- La3Pd2(01-12) surface in R-3: ML-DFT (r2SCAN) work function 2.8 eV